Estimated by a model fitted to DFT

{"compound": "Bi₂Ru₂O₇ (111)/Cd₂GeAs₄ (100) stack", "method": "ML-predicted r²SCAN+rVV10", "remark": "this method failed a lab check: work of separation", "work of separation (WoS) [J/m²]": 1.21}
{"compound": "TaGe₂ (0001)/K (111) stack", "method": "ML-predicted r²SCAN+rVV10", "work of separation (WoS) [J/m²]": 0.97}
{"compound": "Fe (100)/SiC (100) [F4̄3m] stack", "method": "ML-predicted r²SCAN+rVV10", "remark": "this method failed a lab check: work of separation", "work of separation (WoS) [J/m²]": 5.99}
{"compound": "CuZn (110) bonded to layered boron nitride-type BN (0001)", "method": "ML-predicted r²SCAN+rVV10", "remark": "this method failed its lab check", "interfacial cleavage energy [J/m²]": 0.37}